At the ML-r2SCAN level, Ta6W3Zn (P4/mmm) shows a G of 72 GPa.
According to ML-r2SCAN+rVV10, the ZrNbTe4 homobilayer (remark: this method failed a lab check) has a work of separation of 0.364 J/m2.
At the ML-r2SCAN+rVV10 level, rock-salt MgO(100) on top of tetragonal CuAl2(110) (remark: this method failed a lab check) shows a work of separation of 0.91 J/m2.
At the ML-r2SCAN+rVV10 level, CsVTe2 (C2/c) (at 300 K) shows a k_L (no isotope scattering) of 0.73 W/mK.
According to ML-r2SCAN, FSSr (C2/m) (remark: without LO-TO splitting) has a maximum zone-center phonon frequency (no LO-TO splitting) of 479 cm⁻¹.
According to ML-r2SCAN, the (1 1 0) facet of CoHf3P (Pm-3m) has an electron work function of 3.35 eV.
According to ML-r2SCAN, N4Nb5Zr (Pmmm) has a G of 125 GPa.
At the ML-r2SCAN with HSE06 band edges level, Se vacancy in Li2CdGeSeS3 (Cm) (in the growth that favours it most) (remark: further charges may be stable) shows a defect formation energy with E_F halfway between the VBM and CBM of 1.61 eV.